YSc2S4 (P21) | ML-DFT-r2SCAN | plasma frequency 2.31 eV
Ni3La2SiGe4 (#115) | ML-DFT-r2SCAN | plasma frequency 3.85 eV
AlY6Ca3Si3B (#12) | ML-DFT-r2SCAN | plasma frequency 1.14 eV
ThHf2S (#63) | ML-DFT-r2SCAN | plasma frequency 3.06 eV
Pd3Ir (Pm-3m) | ML-DFT-r2SCAN | plasma frequency 6.37 eV
NiZrC (#189) | ML-DFT-r2SCAN | plasma frequency 1.73 eV
Na15Si4 (#220) | ML-DFT-r2SCAN | plasma frequency 1.27 eV
Ag15In4Al (P4/mmm) | ML-DFT-r2SCAN | plasma frequency 7.86 eV